Surrogate-model predictions

Compound  Method  Remark  Work of separation W_sep [J m-2]
R-3m PdCoO2(01-12) on Pa-3 PtAs2(110)  ML-r2SCAN+rVV10  this method failed a lab check: work of separation  1.6
ZnSiAs₂ (100) covered by Ta₂C (011̄1)  ML-r2SCAN+rVV10  this method failed a lab check: work of separation  1.7
WSe₂ (0001) covered by CuAl₂ (211)  ML-r2SCAN+rVV10  this method failed a lab check: work of separation  0.5
Fm-3m Al(100) on P42/mnm TaO2(110)  ML-r2SCAN+rVV10  -  1.8
I41/amd TbPO4(110) on Imm2 SrSi6N8(100)  ML-r2SCAN+rVV10  -  1.6
Pm-3m YZn(100) on I4/mmm Hf3Te2(001)  ML-r2SCAN+rVV10  -  1.6
film of Zr (0001) on KBr (001)  ML-r2SCAN+rVV10  this method failed a lab check: a work of adhesion's change between two substrates  0.7
YCuO₂ (112̄0) covered by Sr₂Nb₅O₉ (001)  ML-r2SCAN+rVV10  this method failed a lab check: work of separation  1.6
SrTiO₃ (100) covered by MgPd (100)  ML-r2SCAN+rVV10  this method failed a lab check: work of separation  1.5
CuCl (110) covered by Y₆WO₁₂ (101̄1)  ML-r2SCAN+rVV10  -  0.8
Ti₃AlN (110) covered by Rh (100)  ML-r2SCAN+rVV10  -  6
tetragonal MoO₂ (001) covered by TaN (101̄0) [P6̄2m]  ML-r2SCAN+rVV10  -  3.1
film of Ce (001) on ZrO2-terminated BaZrO₃ (001)  ML-r2SCAN+rVV10  this method failed a lab check: a work of adhesion's change between two substrates  1.6
Ge (111) covered by TiAlN₂ (001) [rock salt (100)]  ML-r2SCAN+rVV10  this method failed a lab check: work of separation  2
BiSe₂ (101̄) covered by ZrPtGe (001)  ML-r2SCAN+rVV10  this method failed a lab check: work of separation  2.2
SrCl₂ (111) covered by Ni₃Ge (100)  ML-r2SCAN+rVV10  this method failed a lab check: work of separation  0.9